According to ML-HSE, a (100) slab of titanium(IV) oxide (TiO2) (P21/c) (from the bulk band edges) has an ionization potential of 8.68 eV.
According to ML-r2SCAN+U, the (010) surface of SbB3O6 (Cmc21) (from the bulk band edges) has an ionization potential of 7.43 eV.
According to ML-r²SCAN, the (010) surface of Gd3ReO7 (Cmcm) (from the bulk band edges) has an ionization potential of 3.76 eV.
At the ML-HSE level, the (10-14) surface of LaCrO3 (R-3c) (from the bulk band edges) shows an ionization potential of 6.30 eV.
At the ML-HSE level, Ag2Nb4O11(10-11) surface (R3c) (from the bulk band edges) shows an ionization potential of 7.89 eV.
At the ML-r²SCAN level, La2MoN4(100) surface (Pnma) (from the bulk band edges) shows an ionization potential of 4.20 eV.
At the ML-r2SCAN+rVV10 level, BiAuS2(021) surface (Cm) (from the bulk band edges) shows an ionization potential of 5.37 eV.
At the ML-HSE level, the (110) surface of SiSrO4 (C2/m) (from the bulk band edges) shows an ionization potential of 6.35 eV.
According to ML-HSE, SrFeSi2O6(010) surface (Ama2) (from the bulk band edges) has an ionization potential of 5.09 eV.
According to ML-HSE, RbAlSiTe4(100) surface (I222) (from the bulk band edges) has an ionization potential of 5.66 eV.
According to ML-HSE, Cu4SeP8(100) surface (I41/a) (from the bulk band edges) has an ionization potential of 5.41 eV.
At the ML-r²SCAN level, a (130) slab of barium calcium tungsten oxide (Ba2CaWO6) (I4/m) (from the bulk band edges) shows an ionization potential of 5.73 eV.